SrFeAl4(001) surface [Pmma] by ML-DFT (r2SCAN) -> specific surface energy 0.84 J/m^2
AgCuGa2O4 [P-6m2], Mo_Cu, in the growth limit that most favours this defect by ML-r2SCAN with HSE06 band edges (remark: further charges may be stable) -> formation energy (E_F = E_g/2) 4.65 eV
Y4SiO8 [Pnma] by ML-DFT (r2SCAN) -> electronic part of the relative permittivity (ε_el) 3.63
Y3TaCo4GeB6 [Amm2] by ML-DFT (r2SCAN) -> estimated band gap 0.00 eV
Sr2(OH)2ICl [P3m1] by ML-DFT (r2SCAN) -> effective mass (holes) 1.60 m_e
Eu3GaO6 [Cmc2_1] by ML-hybrid DFT (HSE06) -> electronic part of the relative permittivity (ε_el) 3.94
monolayer GeS on Fe(110) by ML-r2SCAN+rVV10 with HSE06 band edges (remark: this method failed a lab check) -> barrier height Φ_Bn 1.09 eV
Ra2Sb2O7 [Cmcm] by ML-DFT (r2SCAN) -> bulk elastic modulus 111 GPa
As2Te3 (arsenic telluride) [P2_1/c], Sn_As by ML-DD-RSH-CAM (remark: further charges may be stable) -> E(0/-) - E_VBM 0.29 eV
IrSnS [P21/c], N on S's site by ML-r2SCAN with HSE06 band edges (remark: further charges may be stable) -> E(0/-) - E_VBM 0.20 eV
ordered Mg0.25Cd0.75Te [P-43m], Li_Cd by ML-hybrid DFT (HSE06) (remark: further charges may be stable) -> E(0/-) - E_VBM 0.11 eV
Al (001) on a CeO2 (110) (fluorite type) substrate by ML-r2SCAN+rVV10 with HSE06 band edges -> barrier height Φ_Bn 0.66 eV